formula & space group & case & theory & remark & result \\
\hline
LaH$_{2}$(110) on a MgO(100) substrate & - & - & ML-r²SCAN+rVV10 with HSE06 band edges & this method failed a lab check & electron barrier height 2.15 eV \\
Y$_{2}$Zr$_{2}$Co$_{3}$Pd$_{3}$Au$_{6}$ & Pmmm & (110) slab & ML-DFT (r2SCAN) & - & WF 4.22 eV \\
AlP(110) contacted by TaB & - & - & ML-r²SCAN with HSE06 band edges & this method failed a lab check & electron barrier height 0.64 eV \\
Pt$_{2}$In$_{3}$ & P6$_{3}$/mmc & - & ML-DFT (r2SCAN) & - & intrinsic resistivity at 300 K 9.9 micro-ohm cm \\
1L-WSe$_{2}$/NbSe$_{2}$ interface & - & - & ML-r²SCAN+rVV10 with HSE06 band edges & this method failed a lab check & electron barrier height 1.85 eV \\
Ba$_{8}$Hg$_{4}$Sn$_{3}$Bi & Pm$\bar{3}$m & - & ML-DFT (PBEsol) & - & incompressibility 29.8 GPa \\
Fm-3m Na2S(111) on P4/ncc Sr3SiO5(110) & - & - & ML-r²SCAN+rVV10 & this method failed a lab check & interfacial work of separation 0.79 J m-2 \\
NaAg$_{2}$Br$_{2}$Cl & Cmc2$_{1}$ & - & ML-r²SCAN+rVV10 & - & hole effective mass 2.72 m₀ \\
AgCaPO$_{4}$ & P6$_{1}$22 & lanthanum incorporated on the calcium sublattice & ML-DD-RSH-CAM & further charges may be stable & (1+/0) level relative to the valence band maximum 5.43 eV \\
largely disordered Zn$_{3}$W on top of a-HfSiO$_{4}$ & - & - & ML-DFT (r2SCAN) & a learned potential made the glass & unrelaxed W$_{sep}$ 1.05 J m-2 \\
Sr$_{3}$BiN(100) grown on triclinic HfZrO$_{4}$(001) [baddeleyite (001)] & - & - & ML-r²SCAN+rVV10 & this method failed a lab check & interfacial work of separation 1.84 J m-2 \\
La$_{3}$Mn$_{2}$Sb$_{3}$O$_{14}$ & R$\bar{3}$m & neutral antimony-site vacancy, under antimony-rich conditions & ML-r²SCAN+U & - & formation energy E$_{f}$ 6.79 eV \\
Mn$_{8}$P$_{3}$N & C222 & - & ML-r²SCAN+rVV10 & - & intraband plasma frequency 1.71 eV \\
In$_{4}$AlS$_{5}$ & I4/mmm & - & ML-DFT (r2SCAN) & - & elastic shear modulus 25.0 GPa \\
ScCoNiAl & P63/mmc & - & ML-DFT (r2SCAN) & - & formation energy from the elements -0.45 eV atom⁻¹ \\
Ag(001) deposited on ZnGa$_{2}$O$_{4}$(001) (spinel structure) & - & - & ML-r²SCAN+rVV10 & this method failed a lab check & interfacial work of separation 0.99 J m-2 \\
Tl(OH)F2·H2O & Cm & - & ML-r²SCAN+rVV10 & - & formation energy from the elements -1.40 eV atom⁻¹ \\
CoAl(110) deposited on Ca-terminated CaSnO$_{3}$(010) (orthorhombic perovskite structure) & - & - & ML-r²SCAN+rVV10 with HSE06 band edges & - & electron barrier height 0.34 eV \\
V$_{2}$Pt$_{3}$Zn & P4/mmm & - & ML-DFT (r2SCAN) & - & incompressibility 207 GPa \\
Ra$_{2}$GaGeN & P2$_{1}$/m & - & ML-hybrid DFT (HSE06) & - & high-frequency relative permittivity 11.8 \\
KLaO$_{2}$ & R$\bar{3}$m & - & ML-r²SCAN+rVV10, without spin-orbit coupling, averaged at 300 K, over all directions & - & average effective mass of holes 3.06 m₀ \\
SiGe(001) contacted by AuSb$_{2}$ & - & - & ML-r²SCAN with HSE06 band edges & this method failed a lab check & electron barrier height 0.74 eV \\
amorphous As20Ge7Sb16Se57 & - & - & ML-r²SCAN+D3 & a learned potential made the glass & formation energy per atom -0.11 eV atom⁻¹ \\
LaZn$_{3}$Rh & P2$_{1}$/m & (11$\bar{1}$) slab & ML-DFT (r2SCAN) & - & WF 3.53 eV \\